Estimated by a model fitted to DFT

estimated r2SCAN gives the +4 state of mobile interstitial Hf in ZnSe (zinc-blende) a migration energy of 1.77 eV.

ML-estimated r2SCAN predicts that the In_Mo-V_Mo pair in Mo (bcc) has a migration barrier of 1.66 eV.

ML-estimated HSE06 gives the nearest-neighbour pair of In at a site normally held by Hf and interstitial Ni in baddeleyite-type HfO2 (remark: shallow levels aren't counted) a -1/-2 level relative to the VBM of 5.4 eV.

ML-estimated HSE06 gives the 1NN complex of the Cr_C substitutional defect with a single Be atom replacing C in diamond (C) (remark: shallow levels aren't counted) a transition level above valence band (+1/0) of 1.64 eV.

estimated r2SCAN gives As in interstitial configuration [-1] in Sc2O3 (bixbyite) a migration energy of 1.27 eV.

estimated hybrid DFT (HSE06) gives the complex formed by a vanadium interstitial defect and a Cu interstitial defect in anatase titanium dioxide an association energy for neutral pair from neutral constituents (positive if bound) of 0.29 eV.

surrogate HSE06 predicts that the Ga_Ce-Na_Ce pair in fluorite CeO2 has an energy released by the reaction Ga_Ce(-1) + Na_Ce(0) → Ga_Ce–Na_Ce(-1) of 0.94 eV.

surrogate HSE06 predicts that the 1NN complex of substitutional Mg on the In site with P at a site normally held by O in crystalline InGaZnO4, with Ga and Zn ordered in rows (remark: shallow levels aren't counted) has an energy of the -1/-2 transition above the valence band top of 2.66 eV.